| compound | symmetry | system | functional | remark | result |
|---|---|---|---|---|---|
| CaSnO3 | Pnma | In on Sn's site | ML-DD-RSH-CAM | further charges may be stable | charge-state transition level (+1/0) referenced to the VBM 1.44 eV |
| YSr2S3 | I4/mmm | - | ML-r2SCAN+rVV10 | - | formation enthalpy -2.38 eV per atom |
| Al2AgLa3 | P4/mmm | (001)-oriented surface | ML-DFT-r2SCAN | - | surface energy per unit area 1.00 J/m2 |
| ML MoSSe (S side down) on an In (101) electrode | - | - | ML-r2SCAN+rVV10 | - | energy per unit area to separate the interface into unrelaxed slabs 0.49 J/m2 |
| Si | Cmcm | oxygen on a lattice site | ML-DFT-HSE06 | further charges may be stable | charge-state transition level (+1/0) referenced to the VBM 0.21 eV |
| MoNiO3 | Pm | - | ML-DFT-r2SCAN | - | modulus of elasticity in shear 85 GPa |
| PdCo6Zr12 | Im-3 | - | ML-DFT-r2SCAN | - | Drude plasma frequency 1.96 eV |
| PtS2Cl2 | C2/m | - | ML-DFT-HSE06 | - | electronic dielectric constant 7.62 |
| Zr2Cu/ZnS (110) metal-semiconductor junction | - | - | ML-DFT-r2SCAN | - | interfacial energy σ -0.91 J/m2 |
| AlTlGeS3 | P21/m | at 300 K | ML-r2SCAN+rVV10 | - | lattice contribution to thermal conductivity in the isotopically pure limit 1.65 W m⁻¹ K⁻¹ |
| Ru impurity in Ti at T = 500 K | - | - | ML-DFT-r2SCAN | - | ΔG_seg at grain boundaries -0.54 eV |
| Ca2Ba2OSe2F2 | I4/mmm | fluorine vacancy diffusion, ion charge: -1, path: the easiest | ML-r2SCAN on a learned potential's paths | - | migration barrier 1.12 eV |
| Sr2FeGe2Sb4IrRh7 | P1 | - | ML-DFT-r2SCAN | - | formation enthalpy -0.59 eV per atom |
| ML SnS on a Pd (111) electrode | - | - | ML-r2SCAN+rVV10 with HSE06 band edges | this method failed a lab check | Schottky barrier Φn 0.94 eV |
| AuMoV6 | I4/mmm | (100)-oriented surface | ML-DFT-r2SCAN | - | work function φ 4.64 eV |
| Rh8Al12TiZr7 | Cmcm | (111)-oriented surface | ML-DFT (LDA) | - | surface energy per unit area 2.17 J/m2 |
| a-Si0.7Ge0.3O2 on SiGe | - | - | ML-r2SCAN with hybrid band edges | a learned potential made the glass; this method failed a lab check | electron tunneling barrier 2.63 eV |
| rutile-type SnO2 (110)/Au (111) interface | - | - | ML-r2SCAN+rVV10 with HSE06 band edges | - | Schottky barrier Φn -0.04 eV |
| Fe3BiO6 | P21/c | (011)-oriented surface | ML-DFT-r2SCAN | - | valence band maximum below the vacuum level 5.23 eV |
| V6C5 (0001) (P3112) on CdTe (110) (F-43m) | - | - | ML-r2SCAN+rVV10 with HSE06 band edges | this method failed a lab check | Schottky barrier Φn -0.18 eV |
| InAl7As8 | P1 | - | ML-DFT-r2SCAN | - | electronic dielectric constant 8.8 |
| stack of two Cr3Se4 monolayers | - | - | ML-r2SCAN+rVV10 | this method failed a lab check | work of adhesion 0.368 J/m2 |
| TaAg3Te4 | I-42m | interstitial hydrogen | an ML model of the study of a defect (r2SCAN, against HSE06's band edges) | further charges may be stable | formation energy of the defect with the Fermi level at mid-gap, under growth conditions that favour it 1.58 eV |
| Cr2GeAs2Pd2 | P42/mmc | chromium vacancy diffusion, path: the easiest | ML-r2SCAN on a learned potential's paths | - | migration barrier 1.56 eV |